These calculated values have been blurred a little, so none is exact.

For P migration by the interstitial mechanism in ZnTe (F-43m, zinc-blende, charge -1) (remark: The final single points moved r2SCAN's barrier by -0.15 eV, so it depends on the k-points, or on which electronic state a run finds), the energy barrier for migration in at least the [1 0 -1] direction at the approximate HSE06 level of theory is about 0.4 eV.
Going by approximate r2SCAN, the interfacial segregation energy relative to bulk GaN for interfacial Sc occupying Ga or In lattice sites in the In0.25Ga0.75N/GaN(0001) heterostructure (0.95×10¹⁴ per cm²) (remark: a nearly equal site gives another shift) should be about -0.07 eV.
We consider a vacancy of O next to a vacancy of O in tetragonal SrTiO3 (I4/mcm) (remark: sensitive to the host's soft mode; the perfect host can distort, which the reference lacks; v_O–v_O(+4) may not be converged), for which the approximate HSE06 binding energy Eb for neutral defects (positive means attraction) is -0.11 eV.
Here the binding energy Eb for neutral defects (positive means attraction) for a vacancy–O defect pair (VGa–ON) in wurtzite GaN is given by approximate HSE06 as 3.65 eV.
The short answer is that the approximate r2SCAN+rVV10 with HSE06 band edges Schottky barrier height for holes for Pm-3m CoAl(110) on F-43m TiCoSb(110) (remark: this method failed a lab check: a barrier's change between two metals on one substrate) is 1.29 eV.
Approximate HSE06 predicts the binding energy Eb for neutral defects (positive means attraction) for a Si–O defect pair (SiIn–OP) in zinc-blende InP to be about 1.0 eV.
